These calculated values have been blurred a little, so none is exact

At the approximate r²SCAN level, migration of the S_{N}–V_{N} pair in hexagonal boron nitride (q=+2) (remark: The guest and the vacancy have formal charges of one sign, so they may repel, and be kept together only by the definition; At the highest saddle the closed shell isn't the lowest electronic state) shows a 3D migration barrier of 4.84 eV.

At the approximate HSE level, migration of the potassium interstitial in tetragonal stannous oxide (q=+1) shows a migration energy barrier Em parallel to the (0 0 1) plane of 0.51 eV.

According to approximate r²SCAN, migration of the cobalt interstitial in 3C-carborundum (q=+1, unpaired electrons: 2) has a 3D migration barrier of 2.14 eV.

According to approximate r²SCAN, migration of the palladium interstitial in orthorhombic yttrium trifluoride (q=0) has a ΔEm ([0 1 0] direction) of 0.92 eV.

At the approximate r²SCAN level, migration of the Zn_{Ca}–V_{Ca} pair in fluorite-type calcium difluoride (q=-2) shows a 3D migration barrier of 1.36 eV.

At the approximate r²SCAN level, migration of the Mg_{Zn}–V_{Zn} pair in zinc telluride (ZnTe) (q=-2) shows a 3D migration barrier of 0.86 eV.

According to approximate r²SCAN, Ge migration by the interstitial mechanism in BeO (P63mc) (wurtzite, charge +4) (remark: In r2SCAN another form that isn't compact lies up to 0.2 eV below the one that the barrier counts from) has a 3D migration barrier of 3.08 eV.

At the approximate r²SCAN level, migration of the boron interstitial in elemental silicon (Si) (q=+1) shows a 3D migration barrier of 1.28 eV.